# Neural-network predictions for materials that may not exist (not first-principles results)

Compound, Symmetry, Method, ΔHf [eV/atom]
Sr5ScZnAs3P2, P1, ML-r2SCANh, -1.3
Mn2Al6Zn8Ga3Pt4, Pmmm, ML-r2SCAN, -0.4
Sm2FeC, P6_3/mmc, ML-r2SCAN, -0.1
LiAg3Sc4S8, P-42c, ML-r2SCAN, -1.5
MgCo2Sn2, I4/mmm, ML-PBEsol, 0.0
Au5Si2, C2/c, ML-r2SCAN, 0.1
KCe2MnV5Cl18, P-1, ML-r2SCAN+U, -2.0
LaSr5Cu6, Cmmm, ML-r2SCAN, 0.0
NaAgHfSe3, Pnma, ML-r2SCAN+rVV10, -1.1
Ni6Ge3As, Amm2, ML-r2SCAN, -0.2
ZrBe2, I4_1/amd, ML-r2SCAN, -0.2
AcI4, P-3c1, ML-r2SCAN+rVV10, -1.4
InTa2Se4, P-6m2, ML-r2SCAN, -0.9
CaFe2C2, P31m, ML-r2SCAN, 0.1
Sr4Pd3Sn, Pmm2, ML-vdW-DF-cx, -0.6
Sr4Ni3Al5, I-4m2, ML-r2SCAN+rVV10, -0.3
MnSiPO, Pmc2_1, ML-r2SCAN, -1.0
K3AgF7, P4/mbm, ML-r2SCAN, -2.1
Mn3Fe2Ga(PO4)6, P1, ML-r2SCAN+U, -2.2
Lu2ScAlO6, P2_1/c, ML-HSE06, -3.6
K2La6OsI12, P1, ML-r2SCAN+rVV10, -1.5
Eu2SiCo2, Immm, ML-r2SCAN, -0.2
FeGa2Ge, Pmmn, ML-r2SCAN, 0.1
SbIF2, Pnma, ML-HSE06+D3, -1.7